Estimates for ideal, clean interfaces

Compound & Functional & Ideal work of separation (W$_{sep}$) [J m-2] \\
\hline
MnS (100) (Fm$\bar{3}$m)/LaAlO$_3$ (10$\bar{1}$4) (R$\bar{3}$c) & surrogate r2SCAN+rVV10 & 1.08 \\
AcH$_2$ (111) (Fm$\bar{3}$m)/PdCoO$_2$ (01$\bar{1}$2) (R$\bar{3}$m) & surrogate r2SCAN+rVV10 & 2.54 \\
TiSi (001) (Pnma)/HoRh (110) (Pm$\bar{3}$m) & surrogate r2SCAN+rVV10 & 2.91 \\
FeSi (100) (P2$_1$3)/GaN (100) (F$\bar{4}$3m) & surrogate r2SCAN+rVV10 & 4.39 \\